Output of a DFT surrogate for materials that may not exist:

crystal  space group  system  theory  remark  result
Al2BaMgN4Na2  P2_1, no. 4  (102) slab  ML-DFT-r2SCAN  -  valence band maximum below the vacuum level 2.28 eV
BaNa2Sb2Sr  P2_1, no. 4  -  ML-r2SCAN+rVV10  -  bulk modulus 29.3 GPa
film of amorphous Si2Ta2O9 on 4H-SiC  -  -  ML-r2SCAN with hybrid band edges  a learned potential made the glass; this method failed a lab check  electron barrier height 0.97 eV
AgMgZn4  Cm, no. 8  -  ML-DFT-r2SCAN  -  free-carrier plasma frequency 6.85 eV
Ir3NiPd6Rh3Ti  P-6m2, no. 187  -  ML-DFT-r2SCAN  -  heat of formation -0.13 eV atom⁻¹
Co2PtGe  Fm-3m  (110) surface  ML-RPBE  -  RPBE ΔE_ads(*H) -0.40 eV
LaAlxLu1−xO3 (x = 0.5)/SrxPb1−xHfO3 (x = 0.5) interface, (001) orientation, at the in-plane lattice constant of SrHf0.25Ti0.75O3  -  -  an ML model of a dielectric-dependent hybrid+SOC  this method failed a lab check  valence-band offset (LaAl0.5Lu0.5O3 minus Sr0.5Pb0.5HfO3) -0.59 eV
IrNiS4 bilayer  -  -  ML-r2SCAN+rVV10  this method failed a lab check  separation energy per unit area 0.647 J/m2
Be4Hg4MgTe10Zn  I4_1/a, no. 88  Be_Zn  ML-DFT-HSE06  further charges may be stable  (+1/0) thermodynamic transition level above the valence band edge 0.01 eV
BaSb3  Pm-3m, no. 221  (111) slab  ML-DFT-r2SCAN  -  work function 3.56 eV
monolayer PbI2 on Tl(10-10)  -  -  ML-r2SCAN+rVV10 with HSE06 band edges  this method failed a lab check  n-type Schottky barrier -0.39 eV
La3N2Sb  P2_1/m, no. 11  (001) slab  ML-r2SCAN+D4  -  work function 2.35 eV